Within ML-r²SCAN+rVV10 and r²SCAN, CsLuSi4Te10 (I-4) is found to have an electron Frohlich coupling of 1.27.
rhombohedral GeSiP2 (No. 160) was studied in ML-r2SCAN, where its electron Frohlich coupling equals 0.092.
monoclinic Pr6Al2Se9S3 (No. 4) was studied in ML-r²SCAN+rVV10 and r²SCAN, where its electron Frohlich coupling equals 1.83.
tetragonal Cs2CdF4 (No. 139) was studied in ML-r2SCAN, where its electron Frohlich coupling equals 4.5.
Within ML-r2SCAN, Sr3MoO6 (P-1) is found to have an electron Frohlich coupling of 4.0.
Within ML-r2SCAN, tetragonal MgAg4HgF8 (No. 139) is found to have an electron Frohlich coupling of 3.48.
Within ML-r2SCAN, monoclinic InCo2AlO6 (No. 15) is found to have an electron Frohlich coupling of 2.67.
orthorhombic Zn5Cd3Se8 (No. 36) was studied in ML-r2SCAN, where its electron Frohlich coupling equals 0.40.
Within ML-r2SCAN, monoclinic FrLi(NH2)2 (No. 8) is found to have an electron Frohlich coupling of 2.89.
Within ML-r2SCAN, K6Na2Tl2W2O13 (C2/c) is found to have an electron Frohlich coupling of 3.39.
Within ML-r²SCAN+rVV10 and r²SCAN, trigonal Cs3Er2Br3Cl6 (No. 164) is found to have an electron Frohlich coupling of 6.5.
Within ML-r2SCAN, orthorhombic SrErAuSe3 (No. 63) is found to have an electron Frohlich coupling of 1.48.
Within ML-r2SCAN, AlSc(BO3)2 (R-3) is found to have an electron Frohlich coupling of 4.8.
Within ML-r2SCAN, cubic BaLu2O4 (No. 227) is found to have an electron Frohlich coupling of 1.98.
Within ML-r²SCAN+rVV10 and r²SCAN, tetragonal AgAlSnS4 (No. 82) is found to have an electron Frohlich coupling of 0.65.
Within ML-r2SCAN, orthorhombic Sr2SnS3F2 (No. 62) is found to have an electron Frohlich coupling of 2.55.
Within ML-r2SCAN, monoclinic Bi2MnO4 (No. 12) is found to have an electron Frohlich coupling of 1.73.
Within ML-r²SCAN+rVV10 and r²SCAN, rhombohedral P2TeS6 (No. 146) is found to have an electron Frohlich coupling of 2.46.
Within ML-r2SCAN, rhombohedral Al3IrO6 (No. 146) is found to have an electron Frohlich coupling of 3.06.
orthorhombic Rb2PtTe2 (No. 71) was studied in ML-r²SCAN+rVV10 and r²SCAN, where its electron Frohlich coupling equals 1.41.
Within ML-r2SCAN, tetragonal TbAs2O4Br (No. 123) is found to have an electron Frohlich coupling of 1.61.
LiInGeTe4 (I-4) was studied in ML-r²SCAN+rVV10 and r²SCAN, where its electron Frohlich coupling equals 0.59.
Within ML-r2SCAN, trigonal BaCuS2 (No. 156) is found to have an electron Frohlich coupling of 2.06.
Mg3As2O8 (Cmce) was studied in ML-r2SCAN, where its electron Frohlich coupling equals 1.76.